Compound, Symmetry, Case, Method, Remark, Result
GaTaO4, Pbcn, interstitial H, "an ML model of the study of a defect (r²SCAN, against HSE06's band edges, with one trapped carrier's self-interaction removed)", further charges may be stable, defect formation energy at mid-gap under the most favorable growth conditions -0.07 eV
amorphous Se66Ta34 oxide, -, -, ML-r2SCAN, a learned potential made the glass, predicted band gap including tail states 3.13 eV
RhSiSe, P2_1/c, -, ML-HSEsol, -, static dielectric constant ε0 22.1
film of Pm-3m TiRe(110) on R-3m MgAl2Se4(0001), -, -, ML-r²SCAN+rVV10 with HSE06 band edges, this method failed a lab check, barrier height ΦBn 0.25 eV
Sr15CaO4F24 (11-1) surface, Cm, -, ML-r2SCAN, -, specific surface energy 0.48 J/m²
Bi2Ge4O11, C2/c, "neutral oxygen vacancy (V_O), μ_O at the O-rich limit", ML-r2SCAN, -, formation energy 3.17 eV
As2Te2S, R-3m, interstitial H, "an ML model of the study of a defect (r²SCAN+rVV10, against HSE06's band edges)", further charges may be stable, defect formation energy at mid-gap under the most favorable growth conditions 1.40 eV
Pd2Y3Ni2, C2/m, (001) surface, ML-r2SCAN, -, specific surface energy 1.25 J/m²
NaGeB6, Imma, evaluated at temperature T = 300 K, ML-r2SCAN, -, lattice contribution to thermal conductivity in the isotopically pure limit 17.0 W/(m·K)
Mn2Co6Mo2S3O8, P4/nmm, -, ML-r²SCAN+rVV10, -, ΔHf -1.27 eV atom⁻¹
glassy ZnO-WO3-GeO2 (molar ratio 67:19:14), -, -, ML-r²SCAN+rVV10, a learned potential made the glass, mass per unit volume 5.78 g/cm3
"CaHfO3/BaxSr1−xTiO3 (x = 0.5) heterojunction, coherently strained to (001)-oriented Ba0.5Sr0.5TiO3", -, -, an ML model of a dielectric-dependent hybrid+SOC, this method failed a lab check, electron barrier from CaHfO3 into Ba0.5Sr0.5TiO3 -2.71 eV
Li5Cu2Ge2 (0001) surface, P31m, -, an ML model of the study of adsorption in HSE06+D4 (starting from r²SCAN's structures), -, N adsorption energy (HSE06+D4) 0.59 eV
C4H7K3O12P2, P-1, -, ML-HSE06, -, predicted band gap 6.72 eV
Al3AsSr4, Pmn2_1, "neutral aluminum vacancy (V_Al), μ_Al at the Al-rich limit", ML-r2SCAN, -, formation energy 1.26 eV
Li2ScIn2, I4/mmm, -, ML-r2SCAN, -, modulus of elasticity in shear 25.8 GPa
Rb2PtTi4, P21/c, -, ML-HSEsol, -, predicted band gap 0.00 eV
Ba3YAl2Au12, Amm2, -, ML-r2SCAN, -, Drude plasma frequency 3.62 eV
MgAg3Zn2, Cmmm, -, ML-r2SCAN, -, modulus of elasticity in shear 29.1 GPa
amorphous In51Sn19Se30, -, -, ML-r²SCAN+rVV10, a learned potential made the glass, Young modulus 38.0 GPa
Ti4Rh5Ga, P4/mmm, -, ML-r2SCAN, -, B0 204 GPa
"Hg0.6875Zn0.25Cd0.0625Te/HgxMg1−xTe (x = 0.3125) heterojunction, coherently strained to (001)-oriented CdTe", -, -, ML-HSE06+SOC, this method failed a lab check, hole barrier from Hg0.6875Zn0.25Cd0.0625Te into Hg0.3125Mg0.6875Te 0.60 eV
Cs2PbSi (001) surface, I4_1/a, -, ML-r2SCAN, -, specific surface energy 0.19 J/m²
SrBi4Se3O13, P6_3, temperature: 300, ML-r2SCAN, -, "directionally averaged lattice thermal conductivity κl at 300 K for a monoisotopic composition (Peierls–Boltzmann equation, r2SCAN) 0.79 W/(m·K)"